{"compound": "Sc3Zn2Ga", "space_group": "P4/mmm", "method": "ML-DFT-r2SCAN", "lowest plasmon [eV]": 13.8}
{"compound": "Zr3Rh2In", "space_group": "C2/m", "method": "ML-DFT-r2SCAN", "lowest plasmon [eV]": 13.9}
{"compound": "TbYb2Mg3Al3", "space_group": "C222", "method": "ML-DFT-r2SCAN", "lowest plasmon [eV]": 12.5}
{"compound": "Dy3Mn5Nb3CoGe5", "space_group": "P2/m", "method": "ML-DFT-r2SCAN", "lowest plasmon [eV]": 17.3}
{"compound": "Zr3Ni2RhAl3", "space_group": "P-62m", "method": "ML-DFT-r2SCAN", "lowest plasmon [eV]": 16.6}
{"compound": "ZnSbF6", "space_group": "R-3", "method": "ML-DFT-r2SCAN", "lowest plasmon [eV]": 1.3}
{"compound": "BaPdAgAu", "space_group": "R3m", "method": "ML-DFT-r2SCAN", "lowest plasmon [eV]": 7.0}
{"compound": "Tb6Pt2Ga", "space_group": "Immm", "method": "ML-DFT-r2SCAN", "lowest plasmon [eV]": 12.8}